Machine-learning estimates, not calculations

Crystal; Theory; Remark; Work of separation [J/m^2]
MAX-phase Zr2InN(0001)/fluorite-type HgF2(111); ML-predicted r2SCAN+rVV10; this method failed a lab check: work of separation; 6.38
Ir(001)/anti-anatase-structured Mo2N(100) stack; ML-predicted r2SCAN+rVV10; this method has passed no lab check, and failed one on pairs that react; 4.75